scandium arsenide (100)/hexagonal gallium nitride (10-10) stack by ML-r2SCAN+rVV10 with HSE06 band edges (remark: this method failed a lab check) => n-type barrier height 1.1 eV
tantalum nitride (10-11) (P-6m2)/strontium chloride (111) stack by ML-r2SCAN+rVV10 with HSE06 band edges (remark: this method failed a lab check) => n-type barrier height 1.5 eV
titanium aluminum carbide 312 (0001)/KNdS2(10-14) stack by ML-r2SCAN+rVV10 with HSE06 band edges (remark: this method failed a lab check; 4f levels left out) => n-type barrier height 0.1 eV
Fm-3m Pt(100) on P42/mnm Bi2MgO6(110) by ML-r2SCAN+rVV10 with HSE06 band edges (remark: this method failed a lab check) => n-type barrier height -0.8 eV
ThGe(100)/PdP2O6(010) stack by ML-r2SCAN+rVV10 with HSE06 band edges (remark: this method failed a lab check) => n-type barrier height 1.8 eV
I41/amd Sn(100) on R-3m BaGeF6(01-12) by ML-r2SCAN+rVV10 with HSE06 band edges (remark: this method failed a lab check) => n-type barrier height 2.1 eV
P-3m1 SiTe2(01-11) on Fm-3m K2SnCl6(110) by ML-r2SCAN+rVV10 with HSE06 band edges (remark: this method failed a lab check) => n-type barrier height 0.4 eV
niobium(110)/gallium phosphide (111)B stack by ML-r2SCAN+rVV10 with HSE06 band edges (remark: this method failed a lab check) => n-type barrier height 1.3 eV